Estimates, from a fitted model

Columns: ML-estimated Debye temperature [kelvin]; ML-estimated formation energy [eV/atom]; ML-estimated volume per atom [Å³]; ML-estimated melting point [K]; ML-estimated highest optical phonon frequency [cm⁻¹]
Al0.4In0.6Er | 210 -0.55 25 1412 240
CuTe4Au | 190 -0.09 26 902 170
BaN | 190 -0.64 25 1139 1000
YGe2Pt | 280 -0.89 19.1 1568 250
Cr2AlO | 520 -1.07 11.7 1716 510
Yb2B4C | 410 -0.61 11.1 2293 1200
ZrMn2B3 | 720 -0.65 10.0 2289 720
AlRe | 460 -0.34 14.1 2368 340
W2.4Ga1.6 | 350 0.01 15.2 1863 300
BaMn2AsP3 | 320 -0.70 20 1350 420
YbCo2Pd9 | 280 -0.25 14.9 1492 220
ZrPRh | 440 -1.36 15.2 2217 370
LaCu0.4Te0.5Se1.5 | 230 -1.69 26 1543 220
InSeSnYb | 180 -0.91 27 1153 180
LaAu2Si1.9Ge0.1 | 280 -0.62 19.2 1644 370
Rh6Ga5 | 360 -0.68 13.8 1584 260
Ca2Pt7 | 250 -0.61 17.0 1975 220
SrRhSi3 | 360 -0.61 18.1 1482 380
tetragonal Pd20.4Ru5.63Fe0.07B3.9 (P42/mnm, tetragonal) | 300 -0.09 13.4 1481 420
SeTe2 | 160 -0.03 31 655 180
SmPt2La2 | 160 -1.00 26 1585 150
ZrNbSe | 320 -0.97 19.2 2193 260
MnAs2Cl12 | 150 -0.84 28 364 460
Mo5Si1.64P1.36 | 400 -0.43 14.2 2152 490
I4/mmm BaZnFeP2 | 320 -0.81 21 1501 350
SrGa3 | 290 -0.42 23 1051 220
ScTi2 | 360 -0.07 19.8 1677 250
NaEuFe4Sb5As | 260 -0.35 21 1205 280
Nb0.8Mn2.2 | 410 -0.14 13.5 1664 300
tetragonal C2Se (I4/mcm, tetragonal) | 180 0.52 19.3 600 1900
W0.2Mn0.8Ir | 390 -0.32 13.8 2219 260
Tb2GeRu2 | 260 -0.62 19.6 1683 270